ML estimates for materials that may not exist (not simulated directly).

ML-r²SCAN predicts that tetragonal KBiF4 (#123) has an estimated E_gap of 4.49 eV. ML-r²SCAN+rVV10 predicts that Hf0.73Ba0.27OxNy glass (N/(N+O) = 0.26) (remark: a learned potential made the glass) has a modulus of elasticity of 98 GPa. ML-DD-RSH-CAM predicts that N vacancy in C9H6Br3N (P-1) (remark: further charges may be stable) has an ε(+/0) − Ev of 1.31 eV. ML-r²SCAN gives trigonal AuMn2Te9 (#162) a bulk modulus of 38.7 GPa. ML-r²SCAN+rVV10 gives Sb(0001) covered by InGaP2(100) [zincblende (110)] (remark: this method failed a lab check) an interface separation energy of 0.44 J/m^2. ML-r²SCAN+U gives triclinic Lu2TiCo4TeP6O27 (#1) a mh* of 18.0 m₀. ML-r²SCAN with HSE06's shift predicts that amorphous Ge38Si20Te20Se22 (remark: a learned potential made the glass; this method failed a lab check) has an estimated Tauc gap of 0.78 eV. ML-r²SCAN+rVV10 with HSE06 band edges predicts that substitutional Ga on the Si site in olivine-type Ca2SiSe4 (remark: further charges may be stable) has an ε(0/-) − Ev of 0.76 eV. ML-r²SCAN gives the (010) orthorhombic RhZn4 surface (#68) an E_vac − EF of 4.11 eV. ML-r²SCAN predicts that rhombohedral SrY8Pd6 (#148) has a formation energy per atom of -0.68 eV per atom. ML-r²SCAN with HSE06's shift gives amorphous Ta36Sb27Ge24Zn13 oxide (remark: a learned potential made the glass; this method failed a lab check) an estimated Tauc gap of 4.37 eV. ML-HSE gives Al0.61Si0.39OxNy glass (N/(N+O) = 0.28) (remark: a learned potential made the glass) an estimated band gap (tail states included) of 4.37 eV.